Surrogate-model predictions

Compound, Space group, Case, Method, Result
CdTe, F-43m, "Mn_Cd–V_Cd complex, q = -1, zinc-blende", surrogate HSE06, migration barrier 1.33 eV
Si, Fd-3m, "La_i in charge state +1, diamond-cubic", ML-r2SCAN, migration energy 1.33 eV